Mn2PtBi2Sb [P63/mmc]; ML-r²SCAN+rVV10; E_form -0.20 eV atom⁻¹
Si15In10Ge16Se59 glass; ML-r²SCAN+rVV10 (remark: a learned potential made the glass); formation energy per atom (E_form) -0.33 eV atom⁻¹
MgO9SnY2Zn3 [Pmn2_1], (010)-oriented surface, from the bulk band edges; ML-DFT-HSE06; ionization potential (IP) 7.40 eV
In2Ge2O7(110) [C2/m] contacted by TaB2(10-12) [P6/mmm]; ML-r²SCAN+rVV10 with HSE06 band edges (remark: this method failed a lab check); Schottky barrier to the conduction band 0.04 eV
Cs2Cu3O3Tl [I-4]; ML-r²SCAN+U; incompressibility 19.9 GPa
CaO [Fm-3m], (100)-oriented surface; ML-r²SCAN+rVV10; ionization potential (IP) 4.31 eV
AgSY [Pnma], neutral Va_{S}, S-rich; ML-r²SCAN+rVV10; E_f 4.27 eV
MgWO4(010) [P2/c] contacted by V2AlC(0001) [P6_3/mmc]; ML-r²SCAN+rVV10 with HSE06 band edges (remark: this method failed a lab check); Schottky barrier to the conduction band 0.40 eV
AlSb [P6_3mc]; ML-r²SCAN+rVV10; orientation-averaged linear expansion coefficient α(300 K) 4.6 ppm/°C
LaPdBi2 [P4/nmm], neutral La vacancy, La-rich; ML-r²SCAN+rVV10; E_f 4.17 eV
K2Pt3S4 [Fmmm]; ML-r²SCAN+D4, without spin-orbit coupling, over all directions; electron effective mass m* 0.99 m_0
AlCrO4F [P4/n], (120) surface, from the bulk band edges; ML-r²SCAN+rVV10; ionization potential (IP) 9.11 eV